Q: What does ML-r²SCAN+rVV10 give for ordered Al3Zn0.5Hg0.5Te5.5Se0.5 (space group P21) (at a temperature of 300 K)?
A: The isotopically pure lattice thermal conductivity is 1.25 W/(m K).

Task: estimate the ML-r²SCAN+rVV10 result for LaBeIn5TeSe7 (space group C2).
Answer: mean lattice thermal conductivity with one isotope of each element at 300 K by the Boltzmann equation in r2SCAN 0.69 W/(m K)

Task: estimate the ML-r²SCAN+rVV10 result for GeIn2S4 (space group R3m) (at a temperature of 300 K).
Answer: isotopically pure lattice thermal conductivity 2.90 W/(m K)

Q: What does ML-DFT (r2SCAN) give for CsK2AsO4 (space group Fdd2) (at 300 K)?
A: The isotopically pure lattice thermal conductivity is 0.70 W/(m K).

Q: What does ML-DFT (r2SCAN) give for ordered KSmTe5.25Se0.75P2 (space group P21) (at a temperature of 300 K)?
A: The isotopically pure lattice thermal conductivity is 0.315 W/(m K).

Q: What does ML-r²SCAN+rVV10 give for ReI3 (space group R-3m) (at 300 K)?
A: The isotopically pure lattice thermal conductivity is 0.57 W/(m K).

Task: estimate the ML-DFT (r2SCAN) result for Tl2CuCdScTe4 (space group R3m) (temperature: 300).
Answer: mean lattice thermal conductivity with one isotope of each element at 300 K by the Boltzmann equation in r2SCAN 0.56 W/(m K)

Q: What does ML-r²SCAN+rVV10 give for ordered Hg0.5Cd0.5BeTe2 (space group I-4) (temperature: 300)?
A: The mean lattice thermal conductivity with one isotope of each element at 300 K by the Boltzmann equation in r2SCAN is 2.85 W/(m K).

Q: What does ML-r²SCAN+U give for the scandium tungsten oxide Sc3WO6 (space group R3) (at a temperature of 300 K)?
A: The isotopically pure lattice thermal conductivity is 11.7 W/(m K).

Task: estimate the ML-r²SCAN+rVV10 result for mercury(II) oxide (space group Pnma) (at a temperature of 300 K).
Answer: isotopically pure lattice thermal conductivity 4.8 W/(m K)

Q: What does ML-DFT (r2SCAN) give for Mg2BN2F (space group P-1) (at a temperature of 300 K)?
A: The isotopically pure lattice thermal conductivity is 7.6 W/(m K).

Task: estimate the ML-DFT (r2SCAN) result for Ti5Ge6Pt4 (space group Imm2) (at 300 K).
Answer: isotopically pure lattice thermal conductivity 9.0 W/(m K)

Task: estimate the ML-r²SCAN+U result for Cs2Cr(SO4)2·6H2O (space group P21/c) (at a temperature of 300 K).
Answer: isotopically pure lattice thermal conductivity 0.80 W/(m K)

Task: estimate the ML-DFT (r2SCAN) result for HfYSbO6 (space group P312).
Answer: mean lattice thermal conductivity with one isotope of each element at 300 K by the Boltzmann equation in r2SCAN 9.8 W/(m K)

Task: estimate the ML-r²SCAN+rVV10 result for the bismuth tin selenide Bi2SnSe4 (space group R-3m) (at a temperature of 300 K).
Answer: isotopically pure lattice thermal conductivity 1.40 W/(m K)

Task: estimate the ML-DFT (r2SCAN) result for NbSn2Pb4AsO13 (space group C2) (temperature: 300).
Answer: mean lattice thermal conductivity with one isotope of each element at 300 K by the Boltzmann equation in r2SCAN 0.98 W/(m K)